| Compound | Space group | Case | Method | Result |
|---|---|---|---|---|
| Fe2Al3Si | Fd-3m | (100) surface | ML-RPBE | RPBE adsorption energy of H -0.47 eV |
| CaTh2Ag2 | R-3 | (0001) surface | ML-r²SCAN | OOH adsorption energy using the regularized-restored SCAN (r²SCAN) functional 1.55 eV |
| cubic ordered Ba<sub>0.5</sub>Ca<sub>0.5</sub>TiO<sub>3</sub>(311) | Fm-3m | - | an ML model of the study of adsorption in HSE06+D4 (starting from r²SCAN's structures) | HSE06-D4 adsorption energy of OH 1.06 eV |
| hexagonal Zr<sub>2</sub>WC<sub>3</sub>(10-10) | P6<sub>3</sub>/mmc | - | ML-RPBE | RPBE adsorption energy of H -0.74 eV |
| hexagonal Ba<sub>4</sub>ZnCrO<sub>6</sub>(10-13) | P6<sub>3</sub>mc | - | ML-RPBE | RPBE adsorption energy of O -1.09 eV |
| monoclinic Mg<sub>6</sub>Te<sub>4</sub>Ru<sub>2</sub>O<sub>21</sub>(100) | Cm | - | an ML model of the study of adsorption in HSE06+D4 (starting from r²SCAN's structures) | H* adsorption energy ΔE<sub>ads</sub> (hybrid DFT, HSE06+D4) -1.36 eV |
| Cr3SiSb | Cmcm | (001) surface | ML-RPBE | RPBE adsorption energy of C 1.81 eV |
| Ga2Mo3O12 | Pbcn | (100) surface | an ML model of the study of adsorption in HSE06 (starting from r²SCAN's structures) | energy of adsorption of OH from the Heyd–Scuseria–Ernzerhof (HSE06) functional 2.58 eV |
| orthorhombic Ca<sub>2</sub>NiSi<sub>2</sub>(010) | Cmce | - | ML-RPBE | E<sub>ads</sub> of CH<sub>3</sub> (RPBE) 0.59 eV |
| tetragonal CaNiSi(114) | P4/nmm | - | ML-r²SCAN | E<sub>ads</sub>(H) from r2SCAN -0.59 eV |
| hexagonal W<sub>6</sub>RuC<sub>7</sub>(10-10) | P-6m2 | - | ML-r²SCAN | E<sub>ads</sub>(H) from r2SCAN -1.35 eV |
| Pt3Te8 | Fmm2 | (010) surface | ML-RPBE | RPBE adsorption energy of N 2.32 eV |